Formula	Space group	Theory	Incompressibility [GPa]
Ba$_2$BiAs	Cmcm	ML-r2SCAN+rVV10	30.3
CaBe$_5$P$_4$	P6$_3$mc	ML-DFT (r2SCAN)	89
Sr2Si2AsP	P4mm	ML-r2SCAN+rVV10	53
Ba$_2$CaF$_6$	Immm	ML-DFT (r2SCAN)	65
Nb$_2$Zr	P$\bar{3}$1m	ML-DFT (PBEsol)	147
Sm$_2$Mg$_3$Sn$_3$	Pmmm	ML-r2SCAN+rVV10	59
Zr$_3$TeO$_8$	P2$_1$/c	ML-DFT (r2SCAN)	92
NaSc3Ti5Hf6N15	C2	ML-DFT (PBEsol)	243
Rb4Ni3Pd2F14	P3m1	ML-r2SCAN+rVV10	64
K$_3$Ta$_4$N$_8$	P$\bar{4}$	ML-DFT (r2SCAN)	62
C$_3$P$_3$F$_3$	P4/ncc	ML-r2SCAN+D4	29.4
Y$_3$Tl$_7$Sb$_4$Te$_8$S$_6$	C2/c	ML-r2SCAN+rVV10	33.5
Rb$_4$ZrTe$_4$	P4$_2$/nmc	ML-r2SCAN+rVV10	14.1
CaRh$_2$Ga$_2$	P$\bar{6}$m2	ML-DFT (PBEsol)	108
CaZnTh$_2$O$_6$	R3	ML-DFT (r2SCAN)	125
vanadium diarsenide (VAs$_2$)	P6$_2$22	ML-DFT (r2SCAN)	120